Surrogate-model predictions

[estimated r2SCAN+rVV10] cubic GaSb(110)/orthorhombic SrH2(011): ideal work of separation (W_sep) = 1.01 J/m^2
[estimated r2SCAN+rVV10] Hf(0001)/N-terminated Ti3AlN(001) (remark: this method has passed no lab check, and failed one on pairs that react): separation work = 3.71 J/m^2
[estimated r2SCAN+rVV10] rhombohedral CaSnF6(01-12)/tetragonal SnO2(100): ideal work of separation (W_sep) = 0.95 J/m^2
[estimated r2SCAN+rVV10] hexagonal NbSe2(0001)/cubic BAs(111)A (remark: this method failed a lab check: work of separation): ideal work of separation (W_sep) = 1.67 J/m^2
[estimated r2SCAN+rVV10] orthorhombic ScGe2(021)/cubic TiRu(111): ideal work of separation (W_sep) = 4.11 J/m^2
[estimated r2SCAN+rVV10] Cu3Au(111) on WSi-ended W5Si3(110) (W5Si3 structure) (remark: this method has passed no lab check, and failed one on pairs that react): separation work = 3.69 J/m^2
[estimated r2SCAN+rVV10] P4/nmm CuMnAs(001) on Pbam Y4C5(010): ideal work of separation (W_sep) = 2.59 J/m^2
[estimated r2SCAN+rVV10] trigonal SnS2(0001)/tetragonal PbF4(001): ideal work of separation (W_sep) = 0.25 J/m^2
[estimated r2SCAN+rVV10] Pm-3m TiRe(111) on Pnma Ni2Si(101): ideal work of separation (W_sep) = 5.16 J/m^2
[estimated r2SCAN+rVV10] bcc Li(100)/tetragonal SrMoO4(001) (remark: this method failed a lab check: work of separation): ideal work of separation (W_sep) = 0.93 J/m^2
[estimated r2SCAN+rVV10] orthorhombic MoP2(010)/orthorhombic Nb3B4(001): ideal work of separation (W_sep) = 3.39 J/m^2
[estimated r2SCAN+rVV10] Re(0001)/layered boron nitride-structured BN(0001) (remark: this method failed its lab check): separation work = 0.57 J/m^2